Estimated by a model fitted to DFT

ML-HSE06 predicts that the nearest-neighbour configuration of the Ni interstitial and substitutional Mg on the Hf site in monoclinic HfO2 (remark: shallow levels aren't counted) has a location of ε(+1/0) above the valence band edge of 1.79 eV.

surrogate HSE06 gives an extra Li atom between lattice sites immediately neighbouring Ge on the C sublattice in 4H-SiC a E_B (neutral) of 0.35 eV.